Rough figures, taken from calculations and perturbed at random.

If approximate r2SCAN+rVV10 is used for rhombohedral RbSmO$_2$(10$\bar{1}$4) deposited on tetragonal InGaSb$_2$(100) [zincblende (110)], the resulting work per unit area to separate the interface into two free surfaces is 0.40 J/m^2.
We report the approximate r2SCAN+rVV10 work per unit area to separate the interface into two free surfaces for cubic PbSe(111) deposited on rhombohedral Fe$_2$O$_3$(0001) as 0.6 J/m^2.
At the approximate r2SCAN+rVV10 level, the reversible work per unit area to separate the interface into two free surfaces for Sn(100) deposited on C49-type TiSi$_2$(001) is about 1.4 J/m^2.
According to approximate r2SCAN+rVV10, the work per unit area to separate the interface into two free surfaces for orthorhombic P$_2$O$_5$(100) deposited on tetragonal Ca$_4$Sb$_2$O(001) equals 0.5 J/m^2.
Result for cubic C(111) deposited on hexagonal WSe$_2$(0001), approximate r2SCAN+rVV10 level, work per unit area to separate the interface into two free surfaces: about 1.8 J/m^2.
The entry for Fm-3m Li2Se(111) on R-3m SnSb2Te4(0001) records the approximate r2SCAN+rVV10 work per unit area to separate the interface into two free surfaces as 0.48 J/m^2.
For the work per unit area to separate the interface into two free surfaces of tetragonal Ti$_3$Ge(101) deposited on cubic Pd$_3$Sn(111), approximate r2SCAN+rVV10 yields 3.0 J/m^2.
The approximate r2SCAN+rVV10 value of the work per unit area to separate the interface into two free surfaces for tetragonal Cu$_2$WS$_4$(001) deposited on TiO$_2$(112) [I4$_1$/amd] is 0.18 J/m^2.
We report the approximate r2SCAN+rVV10 work per unit area to separate the interface into two free surfaces for rhombohedral RbSmO$_2$(0001) deposited on InSe(0001) [P$\bar{6}$m2] as about 0.3 J/m^2.
If you need the reversible work per unit area to separate the interface into two free surfaces for Al$_3$Sc(111) deposited on NaCl(001) (remark: this method failed a lab check: a work of adhesion's change between two substrates), approximate r2SCAN+rVV10 gives 0.14 J/m^2.
The approximate r2SCAN+rVV10 result for the work per unit area to separate the interface into two free surfaces of tetragonal AlInP$_2$(112) [zincblende (110)] deposited on orthorhombic InI(010) is 0.2 J/m^2.
[approximate r2SCAN+rVV10] The work per unit area to separate the interface into two free surfaces for cubic YPt$_3$(110) deposited on tetragonal NbP(101) is 4.07 J/m^2.
